Properties predicted by machine learning for known or invented materials (not first-principles results)

ML-DFT (r2SCAN) predicts that triclinic Sn2AgSiF8 [No. 2] has a Debye temperature from the mean phonon frequency of 512 K. ML-DFT (r2SCAN) gives monoclinic TiMgTeO6 [No. 15] a Debye temperature from the mean phonon frequency of 785 K. ML-r²SCAN+U gives monoclinic Pt4Mo2In2Cd2O17 [No. 14] a Debye temperature from the mean phonon frequency of 703 K. ML-r²SCAN+rVV10 predicts that monoclinic C8H16N4O2 [No. 14] has a Debye temperature from the mean phonon frequency of 2153 K. ML-DFT (r2SCAN) gives BaSrCeC2O8 [P-1] a Debye temperature from the mean phonon frequency of 883 K. ML-DFT (r2SCAN) gives trigonal Ce2HfN4 [No. 164] a Debye temperature from the mean phonon frequency of 585 K. ML-DFT (r2SCAN) gives trigonal MoSnMgO6 [No. 150] a Debye temperature from the mean phonon frequency of 748 K. ML-r²SCAN+U predicts that monoclinic VTiLa2N6 [No. 14] has a Debye temperature from the mean phonon frequency of 673 K. ML-r²SCAN+rVV10 gives tetragonal BiInK [No. 129] a Debye temperature from the mean phonon frequency of 157 K. ML-r²SCAN+U+rVV10 predicts that triclinic Hg2FeF6 [No. 2] has a Debye temperature from the mean phonon frequency of 407 K. ML-DFT (r2SCAN) predicts that rhombohedral Ho2GeSe [No. 166] has a Debye temperature from the mean phonon frequency of 250 K. ML-DFT (r2SCAN) gives monoclinic Hf3O3N2 [No. 8] a Debye temperature from the mean phonon frequency of 698 K.